Approximate values from a learned model.

We ran ML-PBE0 on Fe2CoSi3NF23 [Cm] and found that its E(lowest non-FM order) − E(FM) is -15 meV per magnetic atom.